A fitted model's guesses for real and hypothetical materials (not calculations):

ML-r2SCAN run on solid solution of magnesium in copper at a temperature of 650 K finished: Gibbs free energy of grain boundary segregation = -0.5 eV
ML-r2SCAN run on tetragonal GaSbO4 (gallium antimonate) in I4_1md, temperature: 300 finished: Tr(κ_L)/3 of the isotopically pure material at 300 K (BTE, r2SCAN functional) = 25 W m⁻¹ K⁻¹
an ML model of the study of adsorption in HSE06+D4 (starting from r²SCAN's structures) run on CaLa2YRh in P4/mmm, (100) surface finished: energy change on chlorine adsorption using the HSE06 hybrid functional with Grimme's D4 dispersion = -3.3 eV
ML-r2SCAN run on monoclinic Sc5U2Ta3Os10(123) surface in C2/m finished: workfunction = 4.3 eV